Surrogate-model predictions

wurtzite ZnO in P63mc, #186, Sn_Zn-Mn_i complex by ML-hybrid DFT (HSE06) (remark: shallow levels aren't counted) -> (3+/2+) level relative to the valence band maximum 1.03 eV
Sc2O3 in Ia-3, #206, vacancy-mediated Cl diffusion on the O sublattice, bixbyite, q=+1 by estimated hybrid DFT (HSE06) -> migration barrier 3.1 eV
bixbyite In2O3 in Ia-3, #206, Li_In-Si_In complex by ML-predicted hybrid DFT (HSE06) -> E_b (neutral defects, positive if bound) 2.65 eV
HfZrO4 in Pc, #7, Be_Zr-Ta_Hf complex, ordered alloy by ML-hybrid DFT (HSE06) -> E_b (Be_Zr^2- + Ta_Hf^3- ⇌ (Be_Zr-Ta_Hf)^5-, positive if bound) -0.42 eV